Surrogate-model predictions

Crystal, Space group, Case, Functional, Migration barrier [eV]
TiO2, P42/mnm, "F migration by the vacancy mechanism, rutile, on O's site, paired with a vacancy of O, charge +1", estimated r²SCAN, 1.99
CaF2, Fm-3m, "Re migration by the vacancy mechanism, fluorite-type, on Ca's site, paired with a vacancy of Ca, charge -2", surrogate r²SCAN, 2.44
ZnSe (zinc(II) selenide), -, "vacancy-mediated Zr diffusion on the Zn sublattice, neutral charge state", ML-r²SCAN, 1.59
β-silicon nitride, #176, "Sb_i diffusion, 1- charge state", ML-predicted r²SCAN, 0.31